Estimated by a model fitted to DFT

Si_i migration in GaP (gallium(III) phosphide) (q = -2) was studied in ML-estimated r2SCAN, where its migration barrier equals 0.95 eV. Within surrogate r2SCAN, diffusion of the I_O-V_O complex in zircon-type hafnium orthosilicate (q = -1) is found to have a migration barrier of 4.59 eV. Within surrogate HSE06, O_i migration in GaAs (gallium(III) arsenide) (q = 0) is found to have a migration barrier of 2.09 eV. Diffusion of the Zn_N-V_N complex in rock-salt zirconium mononitride was studied in ML-estimated r2SCAN, where its migration barrier equals 3.7 eV. Within ML-estimated r2SCAN, diffusion of the Ga_Ge-V_Ge complex in Ge (germanium) (q = +1) is found to have a migration barrier of 1.2 eV. Diffusion of the Si_N-V_N complex in AlN (aluminum nitride) (q = +2) was studied in surrogate r2SCAN, where its migration barrier equals 4 eV. C_i migration in monoclinic zirconium oxide (q = +2) was studied in ML-r2SCAN, where its migration barrier equals 1.36 eV. Within ML-r2SCAN, diffusion of the As_Ti-V_Ti complex in hcp titanium is found to have a migration barrier of 1.01 eV. Cr migration by the interstitial mechanism in BeO (P63mc) (wurtzite, charge 0) was studied in ML-estimated r2SCAN, where its migration barrier equals 1.17 eV. Mn_i migration in bixbyite scandium(III) oxide (q = +2) was studied in ML-r2SCAN, where its migration barrier equals 1.15 eV. Within ML-estimated r2SCAN, diffusion of the Ca_B-V_B complex in zinc-blende boron nitride (q = -4) is found to have a migration barrier of 3.56 eV. Within surrogate r2SCAN, Pt migration by the interstitial mechanism in WSe2 (P63/mmc) (bulk 2H, charge +2) is found to have a migration barrier of 1.29 eV. Nb_i migration in 4H-silicon carbide (q = +1) was studied in ML-predicted HSE06, where its migration barrier equals 2.91 eV.